Surrogate-model predictions

The first-neighbour pair formed by one Mn atom in an interstitial position and P at a site normally held by O in ZrSiO4 [I41/amd] was studied in estimated HSE06 (remark: shallow levels aren't counted), where its ε(+8/+7) above the valence band maximum equals 0.95 eV.

Ag in place of one Si atom paired with C replacing a N atom in sinoite (Si2N2O) was studied in estimated HSE06 (remark: shallow levels aren't counted), where its (+2/+1) level measured from the valence band maximum equals 0.63 eV.

Within surrogate HSE06, Al on Si's site next to As on O's site in alpha-quartz SiO2 [P3221] (remark: shallow levels aren't counted) is found to have a +4/+2 thermodynamic level (from VBM) of 0.72 eV.

The nearest-neighbour pair of the C-on-O substitution and the Cr interstitial in monoclinic HfO2 [P21/c] was studied in ML-HSE06 (remark: shallow levels aren't counted), where its transition level for +4/+2 relative to the VBM equals 2.17 eV.